C10H21IN2O in P21, No. 4 / ML-r2SCAN+rVV10 shifted to the HSE06 gap / index of refraction n for 589 nm light: 1.70
Br4IrZn2 in C2/m, No. 12 / ML-r²SCAN / bulk modulus: 19 GPa
CoCu7SiRu11 in R-3m, No. 166 / ML-r²SCAN / spin polarisation P(EF): -7 %
a-ZnO-GeO2-In2O3 (molar ratio 78.9:15.8:5.3) / ML-r2SCAN+rVV10 (remark: a learned potential made the glass) / average bond length d_avg: 1.975 Å
CaLaPdPt in F-43m, No. 216 / ML-r²SCAN / elastic modulus (E): 65 GPa
CaAu2SnGe in P4/nmm, No. 129 / ML-r²SCAN / speed of sound (longitudinal): 3.35 km/s
Mn5SbB4 in Immm, No. 71 / ML-r2SCAN+rVV10 / lowest Drude plasma frequency: 1.76 eV
CuMgMn3O8 in C2/m, No. 12 / ML-r2SCAN+U / vibrational Helmholtz free energy at 298 K: 59 meV per atom
Ba2LaH7 in C2/m, No. 12, temp. 300 K / ML-r²SCAN / lattice thermal conductivity along the c axis: 4.9 W/(m K)
Ba2NiRuGe2 in P-4m2 / ML-r2SCAN+rVV10 / imaginary part of the dielectric constant due to interband transitions at 1.25 eV: 20.4
Si3HF6KO4S2 in C2/c, No. 15 / ML-HSE06 / estimated lowest direct bandgap: 5.55 eV
PtPdF6 in R-3, No. 148 / ML-r2SCAN+U / vibrational Helmholtz free energy at 50 K: 54.0 meV per atom